Calculated results with some random noise added

| compound | space group | case | method | binding energy in the neutral charge state [eV] |
|---|---|---|---|---|
| monoclinic HfO2 | P21/c | N at an O site paired with a missing O atom | approximate HSE06 | 3.25 |